All results below come from a machine-learned surrogate that estimates what the named method would give; none is a calculation or measurement. Some random noise has been added.

For the V_W defect directly beside the As-on-W substitution in monolayer WSe2, the ML-estimated HSE06 defect binding energy (pair and separate parts all uncharged, positive means bound) is 1.25 eV.
For the dopant segregation energy (positive if the dopant prefers the semiconductor interior to every interface site) of Be substituting for Si at the Si(001) face beneath a layer of Ag3Sn (remark: an idealized interface), ML-estimated r2SCAN yields about -1.8 eV.
If you need the impurity-modified work of separation for the Pt(001)-on-IrO2(110) (rutile structure) interface carrying 3.0 atoms/nm² of Cl (remark: not checked against measurements), ML-estimated r2SCAN gives 1.2 J/m2.
The entry for the Pd adatom as a nearest neighbour of the N_Mo substitutional defect in monolayer MoTe2 records the ML-estimated HSE06 pairing energy (isolated neutral defects minus neutral pair, positive if bound) as 3.49 eV.
For the separation energy per unit area (after relaxation, impurity kept on the side that minimizes the energy) for In(101) on Al-ended γ-LiAlO2-type LiAlO2(101) with O at 9.6 atoms per nm² between them (remark: not checked against measurements), the ML-estimated r2SCAN value is 2.2 J/m2.
